(110) tetragonal RhTa surface in P4/mmm, tetragonal
functional: ML-r2SCAN
vacuum work function: 4.4 eV

(110) orthorhombic AlCuS4Sn surface in Imma, orthorhombic
functional: ML-r2SCAN
γ_surf: 0.5 J/m^2